Estimates for ideal, clean interfaces

Al(111) on Ni2Si(100) (Co2Si structure)
functional: ML-estimated r²SCAN+rVV10
remark: this method has passed no lab check, and failed one on pairs that react
ideal work of separation (W_sep): 3.1 J m-2

Nb3Au (111) with a Nb (111) overlayer
functional: ML-estimated r²SCAN+rVV10
separation work: 4.2 J m-2

cubic PbTiO3 (100) with a Be (0001) overlayer
functional: ML-estimated r²SCAN+rVV10
remark: this method failed a lab check: work of separation
separation work: 1.3 J m-2

Im-3m V(110) on P-62m Pd2Si(10-10)
functional: ML-estimated r²SCAN+rVV10
separation work: 4.4 J m-2

CaZn2P2 (0001) with a Ti6O (10-10) overlayer
functional: ML-estimated r²SCAN+rVV10
remark: this method failed a lab check: work of separation
separation work: 3 J m-2

SiC2N4 (100) with a LiZnN (110) overlayer
functional: ML-estimated r²SCAN+rVV10
separation work: 1.3 J m-2

Ti3AlC (100) with a TiAl (110) overlayer
functional: ML-estimated r²SCAN+rVV10
separation work: 4.6 J m-2

Pm-3m TiRe(100) on Pm-3n Nb3Ge(100)
functional: ML-estimated r²SCAN+rVV10
separation work: 5.6 J m-2

LaCd (111) with a TiSe2 (0001) overlayer
functional: ML-estimated r²SCAN+rVV10
separation work: 1.8 J m-2

CaGeN2 (001) with a ZnGa2Se4 (100) overlayer
functional: ML-estimated r²SCAN+rVV10
separation work: 1.3 J m-2